Estimated by a model fitted to DFT

{"compound": "Fm-3m ThGe(100) on Ibam Ba2ZnAs2(010)", "method": "estimated r2SCAN+rVV10", "remark": "this method failed a lab check: work of separation", "interfacial work of separation [J/m²]": 0.7}
{"compound": "Pt3Sn(111) in contact with WSi2(101) (molybdenum disilicide type)", "method": "estimated r2SCAN+rVV10", "remark": "this method has passed no lab check, and failed one on pairs that react", "interfacial work of separation [J/m²]": 3.3}
{"compound": "Pd(111) in contact with CaWO4(112) (scheelite type)", "method": "estimated r2SCAN+rVV10", "remark": "this method failed a lab check: a work of adhesion's change between two substrates", "interfacial work of separation [J/m²]": 0.8}
{"compound": "hexagonal Ta2AlC(0001)/hexagonal CdS(10-10) interface", "method": "estimated r2SCAN+rVV10", "remark": "this method failed a lab check: work of separation", "interfacial work of separation [J/m²]": 2.4}
{"compound": "Pm-3n V3Sb(100) on P4132 Nb3Al2C(100)", "method": "estimated r2SCAN+rVV10", "interfacial work of separation [J/m²]": 4.5}
{"compound": "Im-3m Na(111) on Fm-3m Co(110)", "method": "estimated r2SCAN+rVV10", "interfacial work of separation [J/m²]": 1.5}
{"compound": "Pm-3m ScPd3(111) on P21/m MoTe2(001)", "method": "estimated r2SCAN+rVV10", "interfacial work of separation [J/m²]": 1.4}
{"compound": "Fm-3m Pt(110) on P-3m1 La2O2Se(0001)", "method": "estimated r2SCAN+rVV10", "remark": "this method failed a lab check: work of separation", "interfacial work of separation [J/m²]": 1.7}
{"compound": "orthorhombic PtGe(001)/palmierite-type Ba3V2O8(01-15) interface", "method": "estimated r2SCAN+rVV10", "remark": "this method failed a lab check: work of separation", "interfacial work of separation [J/m²]": 0.9}
{"compound": "cubic YIr2(111)/α-V3S(110) interface", "method": "estimated r2SCAN+rVV10", "interfacial work of separation [J/m²]": 3.1}
{"compound": "hexagonal MgB2(0001)/B3 BeTe(111)B interface", "method": "estimated r2SCAN+rVV10", "remark": "this method failed a lab check: work of separation", "interfacial work of separation [J/m²]": 1.5}
{"compound": "Pt3Sn(111) in contact with TiO2(110) (rutile structure)", "method": "estimated r2SCAN+rVV10", "remark": "this method failed a lab check: a work of adhesion's change between two substrates", "interfacial work of separation [J/m²]": 0.9}
{"compound": "full-Heusler Co2MnAl(100)/cubic ScS(100) interface", "method": "estimated r2SCAN+rVV10", "interfacial work of separation [J/m²]": 2.2}
{"compound": "tetragonal Sn(100)/tetragonal Nb21S8(100) interface", "method": "estimated r2SCAN+rVV10", "interfacial work of separation [J/m²]": 2.2}
{"compound": "anti-ThCr2Si2-type Gd2BiO2(001)/orthorhombic antiperovskite Ba3GeO(010) interface", "method": "estimated r2SCAN+rVV10", "remark": "this method failed a lab check: work of separation", "interfacial work of separation [J/m²]": 1.2}
{"compound": "CrB-type NiB(010)/cubic SrTe(100) interface", "method": "estimated r2SCAN+rVV10", "remark": "this method failed a lab check: work of separation", "interfacial work of separation [J/m²]": 1}